# A fitted model's guesses for real and hypothetical materials

Within ML-DFT-HSE06, amorphous Ge–Si–Te (53 at.% Ge, 13 at.% Si and 34 at.% Te) (remark: a learned potential made the glass) is found to have a predicted band gap excluding tail states of 1.39 eV.
triclinic NiBiF6 [P-1] was studied in ML-r2SCAN+U and HSE06, where its static dielectric constant ε0 equals 7.4.
hexagonal BeO (10-10) grown on orthorhombic Ag3PS4 (100) was studied in ML-r2SCAN+rVV10 with HSE06 band edges, where its hole barrier from BeO into Ag3PS4 equals -2.48 eV.
Within ML-r2SCAN+rVV10 with HSE06 band edges, monolayer WSSe (Se side down) in contact with Ru (0001) (remark: this method failed a lab check) is found to have an n-type Schottky barrier of 0.98 eV.